* Cu2MgO4 (P2/c): ML-r²SCANh formation energy -1.22 eV/atom
* La₂Na₂O₁₀Zr₃ (Pc): ML-r²SCAN+rVV10, without spin-orbit coupling, averaged at 300 K, over all directions mean hole mass 5.1 mₑ
* CaP₂Si (C2/c), Ge_Ca defect: ML-hybrid DFT (HSE06) (remark: further charges may be stable) transition level above valence band (0/-1) 1.67 eV
* non-crystalline GeO₂-WO₃-ZnO-In₂O₃ (molar ratio 38.8:31.6:27.6:2): ML-r²SCAN+rVV10 (remark: a learned potential made the glass) Young's modulus 50.0 GPa
* FrBe6AgB2O10 (R3m): ML-DFT (r2SCAN) shear modulus 88 GPa
* LaScO3/SrTi0.25Ge0.75O3 on GdScO3(001): an ML model of a dielectric-dependent hybrid + spin-orbit coupling (remark: this method failed a lab check) hole barrier from the first layer into the second -0.13 eV
* As₂MgPd₇ (I4/mmm), (116) slab: ML-DFT (r2SCAN) work function 4.73 eV
* non-crystalline MgO-SiO₂-HfO₂ (molar ratio 51:42:7): ML-r²SCAN+rVV10 (remark: a learned potential made the glass) formation energy -3.06 eV/atom
* La9Y2ScMnCo7 (P4/mmm), (101) surface: ML-DFT (r2SCAN) work function 2.76 eV
* solid solution of rhenium in molybdenum at a temperature of 800 K: ML-DFT (r2SCAN) free energy of segregation to grain boundaries -0.28 eV
* Sr₃BiN(100) on AlInN₂(010) [wurtzite (10-10)]: ML-r²SCAN+rVV10 with HSE06 band edges valence offset (film less substrate) 1.72 eV
* Fe₄LuSi₂ (Cmmm): ML-DFT (r2SCAN) bulk modulus 137 GPa
* BeSe (beryllium selenide) (P6₃/m): ML-DFT (r2SCAN) shear modulus 29.5 GPa
* RhF₃(011̄2) grown on rhombohedral Al₂O₃(0001): ML-r²SCAN+rVV10 (remark: this method failed a lab check) work of separation 1.47 J/m²
* PbZr₀.₇₅Ti₀.₂₅O₃/SrZrO₃, (001) orientation, at the in-plane lattice constant of KNbO₃: an ML model of a dielectric-dependent hybrid + spin-orbit coupling (remark: this method failed a lab check) electron barrier from the first layer into the second 1.39 eV
* amorphous Ge17Si6S77: ML-r²SCAN+D3 (remark: a learned potential made the glass) formation energy -0.23 eV/atom
* In3GeTe6 (Ia-3): ML-r²SCAN+rVV10 formation energy -0.25 eV/atom
* Ag(111) on Al2SiO5(001) (andalusite structure): ML-r²SCAN+rVV10 with HSE06 band edges electron barrier 3.62 eV
* Cl₅InLi₂RbSb₅Sr₈ (P2/m): ML-r²SCAN+rVV10 electron effective mass 0.44 m_e
* AlAs₀.₆₈₇₅Sb₀.₃₁₂₅/In₀.₂₅Ga₀.₇₅As₀.₇₅Sb₀.₂₅, (001) orientation, at the in-plane lattice constant of InP: ML-HSE06 + spin-orbit coupling (remark: this method failed a lab check) electron barrier from the first layer into the second -0.58 eV
* BiMg2HgAl5Te9 (P1): ML-r²SCAN+rVV10 electron effective mass 0.32 m_e
* O₆RhSr₃Tb (R3̄c): ML-r²SCAN+D4 static dielectric constant 13.5
* CNRe₅ (P3̄m1), neutral V_N defect, N-rich limit: ML-DFT (r2SCAN) formation energy 1.59 eV
* ZrS₂(0001) on BaSiN₂(010): ML-r²SCAN+rVV10 with HSE06 band edges valence offset (film less substrate) -0.95 eV
* V(110)–1L ZrSe₂ interface: ML-r²SCAN+rVV10 unrelaxed work of separation 2.50 J/m²
* Ba2PbTiO6 (Pc), interstitial O: ML-r²SCAN with HSE06 band edges (remark: further charges may be stable) transition level above valence band (0/-1) 1.81 eV
* MgO₆SiSm₂ (P2₁/c): ML-DFT (r2SCAN) static dielectric constant 17.2
* Li₁₀N₃Ti (P6̄), vacancy-mediated N self-diffusion, path: the easiest: ML-r²SCAN on a learned potential's paths migration barrier 1.79 eV
* non-crystalline Al₀.₉₄Sc₀.₀₆O₀.₇₇N₀.₄₉: an ML model of a learned potential density 3.05 g/cm³
* KTbTe₄ (P4/nbm): ML-hybrid DFT (HSE06) (remark: 4f levels left out) estimated band gap 0.70 eV
* HoKMoO₈W (P1): ML-DFT (r2SCAN) (remark: without LO-TO splitting) highest zone-center phonon 972 cm-1
* KO₇V₃ (C2/m): ML-HSE06, on the structure from r²SCAN electronic permittivity 4.31